Rough figures, taken from calculations and perturbed at random

formula  symmetry  system  method  remark  result
diamond-cubic germanium  Fd-3m  Al_Ge-B_Ge complex  approximate HSE  -  binding energy (positive if they attract) (Al_Ge(-1) + B_Ge(-1) → Al_Ge–B_Ge(-2)) 0.01 eV
zincite (zinc(II) oxide)  -  Ag_Zn-N_O complex  approximate HSE  -  binding energy (positive if they attract) (between neutral defects) 0.54 eV
magnesia  Fm-3m  Na_Mg-Na_Mg complex  approximate HSE  -  binding energy (positive if they attract) (Na_Mg(-1) + Na_Mg(-1) → Na_Mg–Na_Mg(-2)) -0.03 eV
h-boron nitride  -  Be_B-H_i complex  approximate HSE  -  binding energy (positive if they attract) (between neutral defects) 5.06 eV
cubic gallium(III) phosphide  -  N_P-Te_P complex  approximate HSE  -  binding energy (positive if they attract) (N_P(0) + Te_P(+1) → N_P–Te_P(+1)) -0.18 eV
cubic zinc sulphide  -  H_i-H_i complex  approximate HSE  -  binding energy (positive if they attract) (between neutral defects) 3.55 eV
alpha-quartz silicon dioxide  -  S_O-Na_i complex  approximate HSE  S_O–Na_i(+3) may not be converged; the host may rearrange around S_O–Na_i(+3); S_O(+2) may not be converged; the host may rearrange around S_O(+2)  binding energy (positive if they attract) (S_O(+2) + Na_i(+1) → S_O–Na_i(+3)) -1.44 eV
diamond (carbon)  -  B_C-Be_C complex  approximate HSE  -  binding energy (positive if they attract) (B_C(-1) + Be_C(0) → B_C–Be_C(-1)) 1.78 eV
wurtzite AlN  P63mc  Si on Al's site next to Y on Al's site  approximate HSE  -  binding energy (positive if they attract) (Si_Al(+1) + Y_Al(0) → Si_Al–Y_Al(+1)) 0.52 eV
zinc-blende indium(III) phosphide  -  Sn_In-V_In complex  approximate HSE  Sn_In–v_In(+1) can rearrange into a lower defect; Sn_In–v_In can rearrange into a lower defect; v_In(0) can rearrange into a lower defect; the host may rearrange around v_In(0); v_In can rearrange into a lower defect  binding energy (positive if they attract) (Sn_In(+1) + v_In(0) → Sn_In–v_In(+1)) 0.54 eV
silicon-I  -  Sb_Si-H_i complex  approximate HSE  -  binding energy (positive if they attract) (Fermi level at mid-gap) 0.47 eV
cubic yttria  -  Ca_Y-N_O complex  approximate HSE  -  binding energy (positive if they attract) (Fermi level at mid-gap) -0.12 eV
beta-silicon nitride  -  C_N-Si_N complex  approximate HSE  -  binding energy (positive if they attract) (C_N(-1) + Si_N(+1) → C_N–Si_N(0)) 2.52 eV
baddeleyite (zirconium dioxide)  -  Ge_Zr-La_Zr complex  approximate HSE  -  binding energy (positive if they attract) (between neutral defects) 0.73 eV
tetragonal STO  -  La_Sr-H_i complex  approximate HSE  sensitive to the host's soft mode; the perfect host can distort, which the reference lacks  binding energy (positive if they attract) (Fermi level at mid-gap) -0.47 eV
α-aluminum oxide  R-3c  Zn_Al-V_Al complex  approximate HSE  Zn_Al–v_Al(0) can rearrange into a lower defect; Zn_Al–v_Al can rearrange into a lower defect; v_Al can rearrange into a lower defect  binding energy (positive if they attract) (between neutral defects) 0.38 eV
wurtzite gallium(III) nitride  -  S_N-H_i complex  approximate HSE  -  binding energy (positive if they attract) (between neutral defects) 1.17 eV
3C-silicon carbide  F-43m  B_Si-V_Si complex  approximate HSE  B_Si–v_Si(0) can rearrange into a lower defect; B_Si–v_Si can rearrange into a lower defect; v_Si can rearrange into a lower defect  binding energy (positive if they attract) (between neutral defects) 0.56 eV
beta-Ga2O3  C2/m  Ca on Ga's site next to interstitial Ga  approximate HSE  -  binding energy (positive if they attract) (Ca_Ga(-1) + Ga_i(+1) → Ca_Ga–Ga_i(0)) 0.71 eV
cassiterite (stannic oxide)  -  N_O-H_i complex  approximate HSE  N_O–H_i(+5) may not be converged; the host may rearrange around N_O–H_i(+5); N_O(+4) may not be converged; the host may rearrange around N_O(+4)  binding energy (positive if they attract) (N_O(+4) + H_i(+1) → N_O–H_i(+5)) -1.17 eV
zinc-blende SiGe  F-43m  Sb on Si's site next to Sb on Si's site, an ordered alloy  approximate HSE  -  binding energy (positive if they attract) (Fermi level at mid-gap) -0.9 eV
CuAu-I ordered InGaAs2  P-4m2  C_As-H_i complex, alloy in an ordered configuration  approximate HSE  -  binding energy (positive if they attract) (C_As(-1) + H_i(+1) → C_As–H_i(0)) 1.51 eV
rutile germania  -  Al_Ge-Ga_Ge complex  approximate HSE  the host may rearrange around Al_Ge–Ga_Ge(+1)  binding energy (positive if they attract) (Al_Ge(0) + Ga_Ge(0) + h⁺ → Al_Ge–Ga_Ge(+1)) 0.3 eV
HZO  Pc  Sr_Hf-V_O complex, alloy in an ordered configuration  approximate HSE  the host may rearrange around Sr_Hf–v_O(+2)  binding energy (positive if they attract) (Sr_Hf(0) + v_O(+2) → Sr_Hf–v_O(+2)) 1.27 eV